Rough figures, taken from calculations and perturbed at random

Q: What does approximate r2SCAN give for Hf migration by the vacancy mechanism in Al2O3 in R-3c (corundum, on Al's site, paired with a vacancy of Al, charge -2)?
A: The hopping barrier for long-range diffusion (within the (0 0 1) plane) is 2.82 eV.